crystal	method	unrelaxed work of separation W_sep [J/m^2]
ZrS2 monolayer/Re (0001) interface	ML-r2SCAN+rVV10	1.8